Estimates, from a fitted model

Columns: ML-estimated band-gap energy [electronvolts]; ML-estimated bulk modulus [GPa]; ML-estimated melting temperature [kelvins]
Cd0.6TeMn0.4 = 1.89, 37, 1172
Ag3Bi0.93As0.07S3 = 1.68, 32, 824
Ca0.2Zn0.8Cu2O3 = 1.12, 110, 1390
Ag2SbH4CS3Br = 2.60, 18, 565
hexagonal RbHgP (P6_3/mmc, hexagonal) = 0.58, 31, 862
Ag2SnIn2Se6 = 1.30, 33, 991
monoclinic LiSi2As3 (C2/c, monoclinic) = 1.57, 56, 1147
LaY3Se6 = 1.60, 65, 1799
Rb1.31Dy2Cu2.69Se5 = 1.67, 45, 1369
Na6Sn3Ga2I6Cl18 = 2.69, 12, 501
Li3AgSn3Te8 = 0.52, 26, 830
K3C = 1.92, 11, 668
KAu0.5Ga0.5I3 = 1.80, 13, 605
Sr9Sb5As5O15 = 1.93, 55, 1373
In2AlS3 = 2.14, 31, 1051
KSmMn0.5Pd0.5O3 = 1.62, 100, 1602
BaCdSnSe4 = 2.22, 28, 1198
Cs5Li4MnF13 = 3.75, 25, 790
EuTi3Fe4O12 = 1.34, 180, 1646
Ba0.6Sr0.4Fe2S3 = 0.25, 45, 1439
Lu0.7Dy0.3VO4 = 3.64, 140, 1998
ordered Zn0.5Cd1.5SeCl2 = 2.85, 33, 942
SrMg2As2 = 1.69, 49, 1755
hexagonal Al0.73In0.27N (P6_3mc, hexagonal) = 3.83, 180, 2277
La3Mn5Fe15O37 = 1.57, 180, 1661
Cs0.95Rb0.05AlI3 = 3.44, 10, 642
CuC4N4O = 3.88, 25, 556
P63mc ZnO0.32S0.68 = 3.06, 90, 1749
Cs0.06Li1.94CaGeO4 = 5.88, 80, 1712
ZnBi4S7 = 1.13, 46, 1069
Tb0.25Y0.75H3O3 = 5.63, 73, 964
NaTe2 = 1.02, 19, 679